Values estimated by a neural network for real and hypothetical materials.

| Crystal | Symmetry | System | Functional | Remark | Acceptor ionization energy (-/0) [eV] |
|---|---|---|---|---|---|
| SrPb2Hf2S7 | Cmc21 | Pb vacancy | ML-DFT-HSE06 | further charges may be stable | 0.3 |
| ZnZrN2 | P3m1 | Li on Zn's site | ML-DD-RSH-CAM | further charges may be stable | 0.1 |
| Ag₂MgGeO₄ | I4̄, tetragonal | V_Ag | ML-DD-RSH-CAM | further charges may be stable | 1.4 |
| ZnGeO3 | R3c | Al on Ge's site | ML-r2SCAN with HSE06 band edges | further charges may be stable | 0.8 |
| BaSr₂O₃ | P3̄m1, trigonal | Tb_Sr | ML-r2SCAN with HSE06 band edges | further charges may be stable; 4f levels left out | 4.4 |
| PdAs2 | P21/c | C on As's site | ML-DD-RSH-CAM | further charges may be stable | 0.0 |
| YPO₄ (yttrium orthophosphate) | I4₁/amd, tetragonal | Ta_Y | ML-r2SCAN with HSE06 band edges | further charges may be stable | 7.2 |
| CaCuSF | P4/nmm | Cs on F's site | ML-r2SCAN with HSE06 band edges | further charges may be stable | 1.7 |
| AgAs3O2(PO4)2 | P1 | interstitial Ag | ML-DD-RSH-CAM | further charges may be stable | 4.5 |
| Cu₃GaAl₂Se₆ | C2, monoclinic | Mg_Ga | ML-r2SCAN with HSE06 band edges | further charges may be stable | 0.1 |
| MgCN₂ (magnesium cyanamide) | R3̄m, rhombohedral | Ni_Mg | ML-r2SCAN with HSE06 band edges | further charges may be stable | 3.7 |
| SrZn3O4 | Cm | N on O's site | ML-DFT-HSE06 | further charges may be stable | 1.5 |